K4In2S5 (P-1, #2) by ML-r2SCAN+rVV10 => effective mass of a hole (m*_h) 4.9 m_0